Estimated by a model fitted to DFT

| formula | space group | case | theory | remark | result |
|---|---|---|---|---|---|
| HfO2 | Pca21 | Sr on Hf's site next to interstitial Cr | ML-HSE06 hybrid DFT | shallow levels aren't counted | (0/−) CTL above the VBM 3.43 eV |
| monoclinic zirconium oxide | P21/c, no. 14 | interstitial H paired with Ba incorporated on the Zr sublattice (H(i)–Ba(Zr)) | ML-estimated HSE06 hybrid DFT | shallow levels aren't counted | (2+/+) CTL above the VBM 0.52 eV |
| sapphire (aluminium oxide) | - | Nb incorporated on the Al sublattice paired with C incorporated on the Al sublattice (Nb(Al)–C(Al)) | estimated HSE06 hybrid DFT | - | association energy ((C(Al)-Nb(Al)) (q = -5) formed from C(Al) (q = -3) + Nb(Al) (q = -2), energy cost of separating the pair) 2.5 eV |